Rough figures, taken from calculations and perturbed at random

{"formula": "baddeleyite-type HfO₂", "case": "complex formed by a calcium dopant on a hafnium site and a carbon dopant on an oxygen site", "xc": "approximate HSE", "(3−/4−) transition level above the valence band [eV]": 4.37}
{"formula": "4H-SiC", "sg": "P6₃mc", "case": "complex formed by a nitrogen dopant on a carbon site and a chlorine dopant on a carbon site", "xc": "approximate HSE", "(0/−) acceptor level above the valence band [eV]": 3.01}
{"formula": "wurtzite GaN", "case": "complex formed by a scandium dopant on a gallium site and a carbon dopant on a nitrogen site", "xc": "approximate HSE", "(3+/0) transition level above the valence band [eV]": -0.02}